Estimated by a model fitted to DFT

P on Si's site next to interstitial vanadium (V, which isn't a vacancy) in diamond cubic Si [Fd-3m] was studied in ML-DFT-HSE06, where its complex binding energy for P_Si[+1] + vanadium_i[0] ⇌ (P_Si–vanadium_i)[+1] (energy cost of separating the pair) equals 0.19 eV.
Within ML-estimated DFT-HSE06, Br on O's site next to interstitial F in bixbyite In2O3 [Ia-3] is found to have a complex binding energy for Br_O[+1] + F_i[-1] ⇌ (Br_O–F_i)[0] (energy cost of separating the pair) of 0.69 eV.
A pair made of the carbon interstitial and aluminum at a substitutional site in Ge was studied in ML-DFT-HSE06, where its complex binding energy for neutral pair from neutral constituents (energy cost of separating the pair) equals 1.07 eV.
Within ML-predicted DFT-HSE06, Sc on Ti's site next to Sr on Ti's site in anatase TiO2 [I41/amd] is found to have a complex binding energy for neutral pair from neutral constituents (energy cost of separating the pair) of 0.37 eV.
Zr on Ga's site next to interstitial Co in wurtzite GaN [P63mc] was studied in surrogate DFT-HSE06, where its complex binding energy for EF = Ev + Eg/2 (energy cost of separating the pair) equals -0.33 eV.
Ge on W's site next to Nb on W's site in 2H-WS2 [P63/mmc] was studied in ML-DFT-HSE06, where its complex binding energy for p-type limit, EF = Ev (energy cost of separating the pair) equals -0.09 eV.
A pair made of the fluorine interstitial and a copper-for-cadmium substitution in CdTe was studied in surrogate DFT-HSE06, where its complex binding energy for Cu_Cd[0] + F_i[-1] ⇌ (Cu_Cd–F_i)[-1] (energy cost of separating the pair) equals 0.11 eV.
Mg on B's site next to Ti on B's site in h-BN [P63/mmc] was studied in estimated DFT-HSE06, where its complex binding energy for Mg_B[-1] + Ti_B[+1] ⇌ (Mg_B–Ti_B)[0] (energy cost of separating the pair) equals 1.7 eV.
Within surrogate DFT-HSE06, a pair made of a strontium-for-scandium substitution and an iron-for-scandium substitution in cubic Sc2O3 [Ia-3, #206] is found to have a complex binding energy for Fe_Sc[+1] + Sr_Sc[-1] ⇌ (Fe_Sc–Sr_Sc)[0] (energy cost of separating the pair) of 0.63 eV.
A pair made of a rhenium-for-silicon substitution and a hafnium-for-silicon substitution in α-quartz SiO2 [P3_221, #154] was studied in ML-DFT-HSE06, where its complex binding energy for Hf_Si[0] + Re_Si[+2] ⇌ (Hf_Si–Re_Si)[+2] (energy cost of separating the pair) equals 0.25 eV.
La on Zr's site next to Sc on Hf's site in HfZrO4 [Pc] (an ordered alloy) was studied in ML-predicted DFT-HSE06, where its complex binding energy for La_Zr[0] + Sc_Hf[0] ⇌ (La_Zr–Sc_Hf)[0] (energy cost of separating the pair) equals 0.98 eV.
Within ML-estimated DFT-HSE06, a pair made of a hafnium-for-gallium substitution and an iron-for-gallium substitution in InGaZnO4 [P2/m, #10] (ordered alloy) is found to have a complex binding energy for neutral pair from neutral constituents (energy cost of separating the pair) of 0.82 eV.